{"formula": "amorphous Ge38Zr27Al23Hf12 oxide", "xc": "ML-r2SCAN+rVV10", "remark": "a learned potential made the glass", "modulus of elasticity [GPa]": 110}
{"formula": "a-Sn0.17As0.42Sb0.05Se0.36", "xc": "ML-r2SCAN+rVV10", "remark": "a learned potential made the glass", "modulus of elasticity [GPa]": 25.0}
{"formula": "amorphous Si73Bi21Ca6 oxynitride with 45% N", "xc": "ML-r2SCAN+rVV10", "remark": "a learned potential made the glass", "modulus of elasticity [GPa]": 111}
{"formula": "a-As0.19Sb0.11Se0.7", "xc": "ML-r2SCAN+rVV10", "remark": "a learned potential made the glass", "modulus of elasticity [GPa]": 15.5}